Machine-learning estimates for possibly hypothetical materials

Compound; Symmetry; Functional; Result
TlRb5F6; C2/m; ML-r2SCAN with spin–orbit coupling; conduction spin splitting 0.0 meV
AuTi2ZrC; P4/mmm; ML-DFT (r2SCAN); bulk over shear modulus 1.58